According to ML-r²SCAN+rVV10, C$_{13}$H$_{12}$ClNO$_{2}$ (No. 2) has a bulk modulus of 13.2 GPa.
At the ML-PBEsol level, VRh$_{3}$ (No. 139) shows a phonon-limited resistivity at 300 K of 12.4 μΩ cm.